Surrogate-model predictions

| formula | method | remark | W_sep [J/m^2] |
|---|---|---|---|
| hexagonal Hf (0001) covered by tetragonal W2B (211) | estimated r2SCAN+rVV10 | - | 5.45 |
| tetragonal CoPt (100) covered by NaTl-type LiGa (110) | estimated r2SCAN+rVV10 | - | 3.34 |
| α-Mg3Sb2 (10-11) covered by orthorhombic YF3 (010) | estimated r2SCAN+rVV10 | - | 0.47 |
| cubic CsAu (100) covered by orthorhombic ZrSi (010) | estimated r2SCAN+rVV10 | this method failed a lab check: work of separation | 1.1 |
| I4/mmm Ba4Sb2O(001) on Cmcm InPO4(011) | estimated r2SCAN+rVV10 | - | 1.23 |
| hexagonal ZnO (11-20) covered by monoclinic TaSb2 (001) | estimated r2SCAN+rVV10 | this method failed a lab check: work of separation | 1.97 |
| tetragonal Sr4As2O (001) covered by cubic K2SnCl6 (110) | estimated r2SCAN+rVV10 | - | 0.64 |
| rhombohedral SrCN2 (01-12) covered by monoclinic LaTaO4 (100) | estimated r2SCAN+rVV10 | - | 1.37 |